According to ML-r²SCAN, CaZn2F6 in Pca21 has a bulk modulus of 89 GPa.
According to ML-r2SCAN+rVV10, Na2LiNbS4 in Fddd has a formation energy of -1.31 eV/atom.
According to ML-r2SCAN+rVV10 with HSE06 band edges, hexagonal LiO(10-10)/tetragonal BaSrTi2O6(100) [perovskite (110)] has a valence offset (film less substrate) of 1.10 eV.
According to ML-r2SCAN+rVV10, glassy SnGeTe (atomic ratio Sn:Ge:Te = 11:23:66) (remark: a learned potential made the glass) has a density of 5.63 g/cm³.
At the ML-HSE06 + spin-orbit coupling level, the In0.6875Al0.0625Ga0.25As–AlAs heterointerface, coherently strained to (001)-oriented InP (remark: this method failed a lab check) shows an electron barrier from the first layer into the second of 0.65 eV.
At the ML-r2SCAN+rVV10 level, CsSr2Br5 in I4/mcm shows an electron effective mass of 0.42 m_e.
At the ML-r2SCAN with HSE06 band edges level, the FeZn13–InGaAs2(001) interface (remark: this method failed a lab check) shows an electron barrier of -0.04 eV.
According to ML-r2SCAN+rVV10, MoSi2(101) (molybdenum disilicide structure) covered by Na(110) (remark: this method failed a lab check) has a work of separation of 1.51 J/m².
At the ML-r2SCAN with HSE06 band edges level, Ta2C on In2AsP(001) (remark: this method failed a lab check) shows an electron barrier of -0.09 eV.
At the ML-r2SCAN+rVV10 level, glassy W–Ta–Zr–Sc–O (11.4 at.% W, 6.7 at.% Ta, 6.7 at.% Zr, 4.4 at.% Sc and 70.8 at.% O) (remark: a learned potential made the glass) shows a formation energy of -2.88 eV/atom.
At the ML-r²SCAN level, the neutral point defect V_Sr in SrPd5 in P6/mmm (under strontium-rich conditions) shows a formation energy of 5.13 eV.
At the ML-r²SCAN level, GaZn7 in P-6m2 shows a bulk modulus of 84 GPa.
According to ML-r2SCAN+rVV10, glassy SbTeS (atomic ratio Sb:Te:S = 71:10:19) (remark: a learned potential made the glass) has a density of 5.60 g/cm³.
At the ML-r²SCAN level, Ag2Zn7Sn2 in C2/m shows a plasma frequency of 6.18 eV.
At the ML model of the study of adsorption in HSE06 (starting from r2SCAN's structures) level, the (100) surface of Ca2Ir3O8 in C2/m shows an adsorption energy of H by HSE06 of -0.59 eV.
At the ML-r²SCAN level, Ra2Si3O9 in P21 shows a predicted band gap of 4.29 eV.
According to ML-r²SCAN, a solid solution of rhodium in copper at a temperature of 650 K has a free energy of segregation to grain boundaries of -0.13 eV.
According to ML-HSE, MnFe3Sc2(AsO4)6 in P1 has a predicted band gap of 2.91 eV.
At the ML-r2SCAN+rVV10 level, hexagonal Ho(0001)/rhombohedral CuAlO2(01-12) (remark: this method failed a lab check) shows a work of separation of 2.18 J/m².
According to ML-r²SCAN, Th4AsP7O28 in Cm has a mean lattice thermal conductivity with one isotope of each element at 300 K by the Boltzmann equation in r2SCAN of 1.02 W/(m K).
According to ML-r2SCAN+rVV10, C14H18FClN2 in P-1 has an electron effective mass of 6.6 m_e.
At the ML-HSE level, the point defect Li_Mg in MgZn2N2 in P-3m1 (remark: further charges may be stable) shows a transition level above valence band (0/-1) of 0.00 eV.
At the ML-HSE level, InCSO3F3 in P-1 shows a predicted band gap of 5.00 eV.
According to ML-r²SCAN, Y2FeSe in R-3m has a formation energy of -0.84 eV/atom.
According to ML-r²SCAN, the a-SiO2–Ni3Ga interface (remark: a learned potential made the glass; this method failed a lab check) has an effective work function of 4.34 eV.
At the ML-r2SCAN+rVV10 level, tetragonal FePt(001)/monoclinic Zn2V2O7(111) (remark: this method failed a lab check) shows a work of separation of 2.28 J/m².
At the ML-r2SCAN with HSE06 band edges level, the NiB–InGaP2(001) interface (remark: this method failed a lab check) shows an electron barrier of 0.86 eV.
According to ML-r²SCAN, the Rh–Hf antisite pair in HfNbRh2 in P213 (charge: 0) has an energy to exchange two nearby atoms of 2.11 eV.
According to ML-r2SCAN+rVV10, monoclinic ZrTe3(001)/tetragonal BaTiO3(110) (remark: this method failed a lab check) has a work of separation of 0.34 J/m².
According to ML-HSE06 + spin-orbit coupling, GaN/In0.25Al0.0625Ga0.6875N on In0.3125Al0.25Ga0.4375N(10−10) (remark: this method failed a lab check) has an electron barrier from the first layer into the second of -0.41 eV.
At the ML-r2SCAN on a learned potential's paths level, Sn_i diffusion in CaSn2 in P63/mmc (path: the easiest) shows a migration barrier of 0.17 eV.
According to ML-r2SCAN+rVV10, the (10-1) surface of TiSe3 in P21/m has a surface energy of 0.29 J/m2.